# Approximate values from a learned model (not calculations)

When Y4CLaSb (Cmcm) is calculated with ML-r2SCAN+rVV10, the shear modulus is 33.7 GPa.